# Surrogate-model predictions for known or invented materials

When Si/Zn0.8125Mg0.1875S0.1875Se0.8125 on Si(001) is calculated with ML-HSE06+SOC (remark: this method failed a lab check), the conduction band offset (Zn0.8125Mg0.1875S0.1875Se0.8125 relative to Si) is 0.27 eV. We ran ML-HSE06+SOC on the Si0.125Ge0.875–Si0.1875Ge0.8125 heterointerface on a (110) Si0.25Ge0.75 substrate (remark: this method failed a lab check) and found that its conduction band offset (Si0.1875Ge0.8125 relative to Si0.125Ge0.875) is 0.00 eV. When the In0.5625Ga0.4375As–magnesium telluride heterointerface on a (110) GaAs0.5625Sb0.4375 substrate is calculated with ML-HSE06+SOC (remark: this method failed a lab check), the conduction band offset (MgTe relative to In0.5625Ga0.4375As) is 1.11 eV. We ran ML-HSE06+D3 on a neutral Te vacancy defect (Vac_Te) in ordered AgGaSe1.5Te0.5 (C2, monoclinic) (μ_Te at the Te-rich limit) and found that its E_f is 2.34 eV. We ran ML-r²SCAN on Mn4Hg (I4/m, tetragonal) and found that its shear modulus μ is 42.2 GPa. When LaIr2GaSi (P4/nmm, tetragonal) is calculated with ML-r²SCAN, the bulk modulus K is 165 GPa. We ran ML-r2SCAN+rVV10 on Ra3Ca2Sb4 (C2/m, monoclinic) and found that its Drude plasma frequency is 0.53 eV. We ran ML-r2SCAN with hybrid band edges on amorphous Ba0.6Y0.4O1.2 on InGaAs2 (remark: a learned potential made the glass; this method failed a lab check) and found that its conduction band offset (Ba0.6Y0.4O1.2 relative to InGaAs2) is 2.09 eV. When CaBe5P4 (P2/m, monoclinic) (temperature: 300) is calculated with ML-r2SCAN+rVV10, the lattice contribution to the thermal conductivity at 300 K (directional average, single isotope per element, r2SCAN + BTE) is 10.8 W/m-K. When Sn5H2N2O6U (P-1, triclinic) is calculated with ML-r2SCAN+rVV10, the estimated E_gap is 1.55 eV. When Mg3Al2Ge3B4N12 (I-4, tetragonal) is calculated with ML-TASK, the estimated E_gap is 4.54 eV. When the B2 PrCd(110)/tetragonal copper indium diselenide (110) interface is calculated with ML-r2SCAN+rVV10 (remark: this method failed a lab check), the ideal work of separation is 1.82 J/m2. We ran ML-r²SCAN on Bi3AsO3 (C2/m, monoclinic) and found that its low-frequency dielectric constant is 52.1. When the cubic silicon(110)/cubic titanium carbide (100) interface is calculated with ML-r2SCAN+rVV10 (remark: this method failed a lab check), the ideal work of separation is 2.25 J/m2. We ran ML-r²SCAN on MgHfCu2Ga2 (P-3m1, trigonal) and found that its shear modulus μ is 63 GPa. We ran ML-r²SCAN on the a-SiO2/a-HfO2 interface with Zr–W oxide interlayer (cation ratio 75:25) (remark: a learned potential made the glass; this method failed a lab check; the HfO2 is largely crystalline) and found that its threshold voltage shift is -0.124 V. We ran ML-r²SCAN on amorphous Zn60Sr20W17Al3 oxide (remark: a learned potential made the glass) and found that its static k value is 13.3. When In2AsP(110) covered by Pt3Si is calculated with ML-r²SCAN, the interfacial energy γ is 0.37 J/m2. We ran an ML model of the bands' velocities (r2SCAN, with PBEsol's spin-orbit correction) on Ba2Pt2Sn (C2/c, monoclinic) and found that its intraband plasma energy at the r2SCAN level is 2.38 eV. When Co4Ni4AsP2C (Pmmm, orthorhombic) is calculated with ML-r²SCAN, the shear modulus μ is 68 GPa. When KZnCl3 (C2/m, monoclinic) is calculated with ML-r2SCAN+rVV10, the electron band mass is 0.47 m0. We ran ML-r2SCAN+rVV10 on Ni4CoTe8 (P-3m1, trigonal) (remark: without LO-TO splitting) and found that its highest optical phonon frequency at Γ is 229 cm^-1. When the (01-11) surface of CaGe2 (P-3m1) is calculated with ML-r²SCAN, the vacuum work function is 3.91 eV. When the (010) surface of HgZn2O3 (Imm2) is calculated with ML-r²SCAN, the surface energy σ is 0.80 J/m2. When BaNa2CdF6 (Cmmm, orthorhombic) is calculated with ML-r²SCAN, the estimated E_gap is 5.15 eV. When WMo2Te6 (P3m1, trigonal) is calculated with ML-r2SCAN+rVV10, the electron band mass is 0.76 m0. When a Mn atom occupying a Sn lattice site (Mn_Sn) in Ga4SnO7 (Pmn2_1, orthorhombic) is calculated with ML-r2SCAN with HSE06 band edges (remark: further charges may be stable), the charge-state transition level (+1/0) referenced to the VBM is 1.21 eV. We ran ML-DD-RSH-CAM on Cr on Hf's site in Ca2HfO4 (Pbam) (remark: further charges may be stable) and found that its charge-state transition level (0/-1) referenced to the VBM is 2.37 eV. We ran ML-r2SCAN+rVV10 with HSE06 band edges on anti-K2NiF4-type Ca4P2O(001)/rhombohedral alumina(01-12) and found that its valence band offset (Ca4P2O relative to Al2O3) is 3.60 eV. We ran ML-HSE06 on a learned potential's paths on migration of the Zn interstitial in ZnV2O6 (C2/m, monoclinic) (ion charge: 2, path: the easiest) and found that its diffusion barrier is 0.37 eV. When melt-quenched amorphous Si0.63Hf0.37O0.687N0.875 is calculated with ML-r²SCAN (remark: a learned potential made the glass), the static k value is 12.1. When H at an interstitial site (H_i) in Pb3ZrTi2O9 (Pmm2, orthorhombic) (under the most favorable growth conditions for the defect) is calculated with ML-r2SCAN with HSE06 band edges (remark: further charges may be stable), the formation energy with the Fermi level at midgap is 0.64 eV.